ML-r2SCAN+rVV10 gives the (021) surface of GaSi2Te6 (space group C2/c) a specific surface energy of 0.29 J/m².